Estimates, from a fitted model

Columns: ML-estimated bulk modulus [GPa]; ML-estimated thermal conductivity κ [W/(m K)]
Cs2Co3P4O12F4 is 39, 1.90
RbH7O4 is 19, 1.28
LiCu3H3IO3F3 is 41, 1.56
Fe4Si2O7(OH)2 (Cmc21) is 100, 2.79
Be2Ga4PbO10 is 170, 4.18
PbI4N4O2 is 11, 1.05
Ba0.15Cu2.85N0.98O0.05 is 100, 2.31
Rb2BaB2ClF9 is 26, 1.06
Sr2YNi3O7 is 130, 2.96
AlFeH38Se6O40 is 25, 1.53
MgPBiO5 is 80, 2.16
Hf0.92Se0.97O0.03 is 130, 3.31
TiP2 (titanium diphosphide) is 150, 12.7
TbSm3P4 is 90, 4.00
Na3GaF6 is 48, 2.99
Mn2Ge is 80, 7.0
FeCoReRh (P63/mmc) is 250, 28.4
GdSr is 19, 11.8
Tb2NiWO7 is 170, 2.03
Ti3N4 is 250, 7.1
CsNiO3 is 34, 2.62
Na2NiSO5 is 64, 3.02
Mn0.71Fe0.29GeCu2 (Fm-3m) is 120, 14.9
YVS4 is 58, 2.62